Cs3Y3US8 (space group R-3m) was studied in ML-HSE06, where its predicted E_g equals 2.46 eV.
Within ML-r²SCAN+rVV10 with HSE06 band edges, orthorhombic InGaAs2(010) [wurtzite (10-10)] on a rhombohedral calcium carbonate (10-11) substrate is found to have a valence band offset E_v(InGaAs2) − E_v(CaCO3) of 3.19 eV.
Within ML-r2SCAN, Zn3Nb2Hf3 (space group Immm) is found to have a predicted E_g of 0.00 eV.
the erbium/InAlP2(110) contact was studied in ML-r2SCAN, where its interfacial energy γ equals -3.02 J m-2.
Within ML-r²SCAN with HSE06 band edges, a rhodium vacancy (V_Rh) in RhBa2H5 (space group I4mm) (remark: further charges may be stable) is found to have a (1+/0) CTL above the VBM of 0.89 eV.
Ca6CeU2N6 (space group P-3) was studied in ML-HSE06, where its predicted E_g equals 0.00 eV.
Within ML-r²SCAN+rVV10 with HSE06 band edges, tetragonal BaAl2Te4(100) covered by rhombohedral Bi3Se4(0001) (remark: this method failed a lab check) is found to have an n-type SBH of 0.86 eV.
C3H5NO2SZn (space group P212121) was studied in ML-r2SCAN, where its low-frequency dielectric constant equals 5.22.